These calculated values have been blurred a little, so none is exact

With approximate HSE06, we obtain for a complex of nitrogen in place of one oxygen atom and titanium substituting for hafnium in HfO2 (Pca21) a defect-pair binding energy for N_O(-1) + Ti_Hf(-1) → N_O–Ti_Hf(-2) of -0.25 eV.